Neither calculated nor measured, every value below is a machine-learned model's estimate of what the named method would find. Some random noise has been added.

For the C_Ge–Ag_Ge center in zincblende Si₀.₅Ge₀.₅ (F4̄3m, compositionally ordered alloy), we find the estimated DFT-HSE06 association energy (isolated defects minus complex) for neutral pair from neutral constituents to be about 0.2 eV.
Entry for an extra S atom between lattice sites held at a cluster of two In substituted next to a vacancy in diamond cubic silicon (Fd-3m, no. 227): estimated DFT-HSE06 neutral-interstitial binding energy = about 4.7 eV.
Method: estimated DFT-HSE06; property: E_bind (energy cost of separating the pair) for neutral pair from neutral constituents; structure: the copper-scandium pair (Cu_i–Sc_Si) in diamond cubic silicon (Fd-3m); value: 3.0 eV.
The entry for Ru<sub>i</sub>–Ba<sub>Ge</sub> in Ge records the estimated DFT-HSE06 binding energy (positive if they attract) (between neutral defects) as 2.8 eV.
The binding energy (positive if they attract) (between neutral defects) for Ni on Ge's site next to Pt on Ge's site in zinc-blende SiGe (F-43m, an ordered alloy), according to estimated DFT-HSE06, is 0.3 eV.
